crystal  space group  system  functional  remark  result
I4/mcm Ta5Ge3(110) on Immm RbO(011)  -  -  ML-r²SCAN+rVV10  this method failed a lab check  work of separation 1.44 J/m²
Pd(111) on Ca-ended CaTiO3(010) (orthorhombic perovskite structure)  -  -  ML-r²SCAN+rVV10 with HSE06 band edges  -  electron barrier 1.73 eV
Sn0.125Ge0.875/Si0.875Ge0.0625Sn0.0625 heterojunction (substrate: GaP(110))  -  -  ML-HSE06+SOC  this method failed a lab check  electron barrier from the first layer into the second 0.04 eV
B2Co2Pu  I4/mmm  -  ML-DFT-r2SCAN  -  predicted band gap 0.00 eV
thallium tetrafluoroaluminate (001) contacted by VTc(111)  -  -  ML-r²SCAN+rVV10 with HSE06 band edges  this method failed a lab check  electron barrier 1.20 eV
Y11Ga9CoAg3  Pmm2  -  ML-DFT-r2SCAN  -  bulk modulus 72 GPa
F6Ra2Sr(0 1 3) surface  Immm  from the bulk band edges  ML-DFT-HSE06  -  ionization potential 8.54 eV
ZrIBr  Pnnm  (011) surface  ML-DFT-r2SCAN  -  ionization potential 4.04 eV